# Surrogate-model predictions for possibly hypothetical materials

ML-r²SCAN gives CuGe2SbPdRuO12 (space group C2/c, monoclinic) a θ_Debye of 590 K.
ML-r²SCAN predicts that Ho14InSi27Sn14 (space group Pmmn, orthorhombic) has a smallest principal value of unscreened ħω_p of 1.91 eV.